Machine-learning estimates, not calculations

compound & space group & system & theory & remark & result \\
\hline
wurtzite BeO & - & calcium incorporated on the beryllium sublattice next to chlorine incorporated on the oxygen sublattice (Ca$_\text{Be}$–Cl$_\text{O}$) & surrogate hybrid DFT (HSE06) & - & pair binding energy (neutral defects, > 0 is attractive) 1.05 eV \\
BN & F-43m & As on N's site next to F on N's site & estimated hybrid DFT (HSE06) & shallow levels aren't counted & (0/+) defect level above the top of the valence band 3.59 eV \\
Ge & Fd-3m & I migration by the vacancy mechanism, diamond-cubic, on Ge's site, paired with a vacancy of Ge, charge +2 & ML-predicted hybrid DFT (HSE06) & - & migration barrier 1.64 eV \\
SnO$_{2}$ & P4$_{2}$/mnm & chromium interstitial migration, rutile, doubly positive & ML-predicted DFT (r2SCAN) & - & migration barrier 0.76 eV \\
La$_{2}$O$_{3}$ & P-3m1 & migration of the Si$_\text{O}$–V$_\text{O}$ pair, hexagonal, net charge 0 & estimated DFT (r2SCAN) & - & migration barrier 2.39 eV \\
zinc-blende SiGe & F-43m & vanadium interstitial next to the vanadium interstitial, ordered mixed crystal & surrogate hybrid DFT (HSE06) & - & pair binding energy ((vanadium$_\text{i}$–vanadium$_\text{i}$) (q = +2) from vanadium$_\text{i}$ (q = +1) + vanadium$_\text{i}$ (q = +1), > 0 is attractive) 0.6 eV \\
Si & Fd-3m & antimony interstitial migration, diamond-cubic, singly negative & surrogate hybrid DFT (HSE06) & - & migration barrier 0.91 eV \\
cubic ZnTe & - & manganese incorporated on the zinc sublattice next to a vacancy on the zinc sublattice (Mn$_\text{Zn}$–V$_\text{Zn}$) & ML-hybrid DFT (HSE06) & shallow levels aren't counted & (−/0) defect level above the top of the valence band 0.26 eV \\